triclinic Si3H4LiN7O (space group P-1) (T/K = 300) was studied in ML-r²SCAN+rVV10, where its thermal-conductivity-weighted median phonon lifetime equals 11.9 ps. Within ML-r2SCAN, tetragonal La2TiO5 (space group P-4) (T/K = 300) is found to have a thermal-conductivity-weighted median phonon lifetime of 7.6 ps. cubic ZnCoAl4O8 (space group F-43m) (T/K = 300) was studied in ML-r²SCAN+U, where its thermal-conductivity-weighted median phonon lifetime equals 19.2 ps. Within ML-r2SCAN, orthorhombic MgZnBeO3 (space group Cmc2_1) (T/K = 300) is found to have a thermal-conductivity-weighted median phonon lifetime of 24.1 ps. Within ML-r2SCAN, monoclinic Ag2Ga2TeSe3 (space group C2) (T/K = 300) is found to have a thermal-conductivity-weighted median phonon lifetime of 4.09 ps. Within ML-r2SCAN, orthorhombic Ca4AgAuO6 (space group Cmcm) (T/K = 300) is found to have a thermal-conductivity-weighted median phonon lifetime of 6.1 ps. Within ML-r2SCAN, AlSiAs (space group C2) (at 300 K) is found to have a thermal-conductivity-weighted median phonon lifetime of 94 ps. cubic In3GaP4 (space group P-43m) (T/K = 300) was studied in ML-r²SCAN+rVV10, where its thermal-conductivity-weighted median phonon lifetime equals 172 ps. Within ML-r2SCAN, monoclinic GdAg7V8F48 (space group C2/m) (T/K = 300) is found to have a thermal-conductivity-weighted median phonon lifetime of 2.80 ps. Sr2Bi2O2Te3 (space group C2/m) (at 300 K) was studied in ML-r²SCAN+rVV10, where its thermal-conductivity-weighted median phonon lifetime equals 8.8 ps. Within ML-r2SCAN, trigonal Ba10Sr5Nb12O45 (space group P-3m1) (T/K = 300) is found to have a thermal-conductivity-weighted median phonon lifetime of 4.3 ps. rhombohedral Cs2Ti(BrO3)6 (space group R-3) (T/K = 300) was studied in ML-r2SCAN, where its thermal-conductivity-weighted median phonon lifetime equals 5.7 ps. rhombohedral Sr2GaSbO6 (space group R3) (T/K = 300) was studied in ML-r2SCAN, where its thermal-conductivity-weighted median phonon lifetime equals 2.45 ps. Within ML-r2SCAN, monoclinic GdAl2O4 (space group C2/c) (T/K = 300) is found to have a thermal-conductivity-weighted median phonon lifetime of 24.5 ps. Within ML-r2SCAN, tetragonal Na6Tm2SiTe8 (space group P-42_1c) (T/K = 300) is found to have a thermal-conductivity-weighted median phonon lifetime of 8.8 ps. rhombohedral In7Se10 (space group R32) (T/K = 300) was studied in ML-r2SCAN, where its thermal-conductivity-weighted median phonon lifetime equals 33.1 ps. Within ML-r2SCAN, monoclinic BaIn2Si3O10 (space group P2_1/m) (T/K = 300) is found to have a thermal-conductivity-weighted median phonon lifetime of 13.7 ps. Within ML-r2SCAN, trigonal PdF3 (palladium trifluoride) (space group P321) (T/K = 300) is found to have a thermal-conductivity-weighted median phonon lifetime of 4.5 ps. Within ML-r²SCAN+U, NaVF6 (space group P-1) (at 300 K) is found to have a thermal-conductivity-weighted median phonon lifetime of 1.40 ps. CuAsSeO (space group R3) (at 300 K) was studied in ML-r2SCAN, where its thermal-conductivity-weighted median phonon lifetime equals 6.2 ps. Y3PdInS7 (space group P63) (at 300 K) was studied in ML-r2SCAN, where its thermal-conductivity-weighted median phonon lifetime equals 8.5 ps. tetragonal MnTe3O6 (space group P4/n) (T/K = 300) was studied in ML-r²SCAN+U, where its thermal-conductivity-weighted median phonon lifetime equals 8.7 ps. monoclinic CaPSe3 (space group C2/m) (T/K = 300) was studied in ML-r²SCAN+rVV10, where its thermal-conductivity-weighted median phonon lifetime equals 15.2 ps. Within ML-r2SCAN, orthorhombic Rb2Hg3S4 (space group Ibam) (T/K = 300) is found to have a thermal-conductivity-weighted median phonon lifetime of 6.0 ps. Within ML-r²SCAN+U, monoclinic Lu2NiMnO6 (space group C2/c) (T/K = 300) is found to have a thermal-conductivity-weighted median phonon lifetime of 15.8 ps. rhombohedral Li2SbNbO6 (space group R3) (T/K = 300) was studied in ML-r2SCAN, where its thermal-conductivity-weighted median phonon lifetime equals 7.4 ps. rhombohedral YAg3S3 (space group R-3) (T/K = 300) was studied in ML-r2SCAN, where its thermal-conductivity-weighted median phonon lifetime equals 1.63 ps. Within ML-r²SCAN+rVV10, tetragonal GeTeMo4S8 (space group P4mm) (T/K = 300) is found to have a thermal-conductivity-weighted median phonon lifetime of 26.8 ps. Within ML-r2SCAN, rhombohedral BaMg3(CO3)4 (space group R32) (T/K = 300) is found to have a thermal-conductivity-weighted median phonon lifetime of 2.96 ps. Within ML-r²SCAN+rVV10, monoclinic YTaF8 (space group P2_1/m) (T/K = 300) is found to have a thermal-conductivity-weighted median phonon lifetime of 3.88 ps. Within ML-r²SCAN+rVV10, orthorhombic Sr6Mg2TiPb2S12 (space group Imma) (T/K = 300) is found to have a thermal-conductivity-weighted median phonon lifetime of 4.9 ps.